Machine-learning estimates, not calculations

When P63/mmc NiSb(10-10) on Cmcm NbB(010) is calculated with surrogate r²SCAN+rVV10, the ideal work of separation (W_sep) is 2.92 J m⁻². When niobium digermanide (10-10) [P6222]/calcium oxide (100) [Fm-3m] is calculated with surrogate r²SCAN+rVV10 (remark: this method failed a lab check: work of separation), the ideal work of separation (W_sep) is 1.34 J m⁻².